Wherever a method is named below, the value is a machine-learned estimate of what it would give, not a calculation or measurement. Some random noise has been added.

For the interfacial work of separation (both surfaces relaxed, impurity retained by the one that binds it more strongly) for TiO2-ended cubic perovskite-type SrTiO3(001) covered first with an amount of B equivalent to 0.56 ML and then with Mo(110) (remark: not checked against measurements), the ML-predicted r2SCAN value is about 2.2 J/m².
The ML-predicted r2SCAN number for the relaxed film-substrate work of separation of the CuAu(101)/lithiophosphate-type Li3PO4(110) junction incorporating C impurities at 1.0e15 cm⁻² (remark: not checked against measurements) is 0.09 J/m2.
Method: ML-predicted r2SCAN+rVV10; property: work of separation (relaxed separated slabs minus the joined interface, per unit area, with the impurity on its preferred side); structure: the Ir(111)/A-type sesquioxide-type La2O3(0001) interface with 5.6 atoms/nm² of Cl (remark: this method failed a lab check: a work of adhesion's change between two substrates); value: about 1.0 J/m².
For an interface holding 10.8 S atoms per square nanometre between In(101) and Al-ended LiAlO2(101) (γ-LiAlO2 structure) (remark: not checked against measurements), ML-predicted r2SCAN gives the interfacial work of separation (both surfaces relaxed, impurity retained by the one that binds it more strongly) as about 0.9 J/m2.
